Calculated results with some random noise added

Crystal	Space group	System	Functional	Remark	Result
HfO2	Pca21	C_O-Sr_Hf complex	approximate HSE06	-	0/-1 level, VBM-referenced 3.27 eV
Al2O3	R-3c	La_int(+3), corundum	approximate r2SCAN	r2SCAN's barrier changed by -0.49 eV from the smaller supercell to the larger, so it may not be converged in the cell's size; In r2SCAN a form with the displaced host atom further from the guest, or the host further rearranged, lies up to 0.6 eV below the lowest compact form	hopping barrier for long-range diffusion (in all three dimensions) 5.03 eV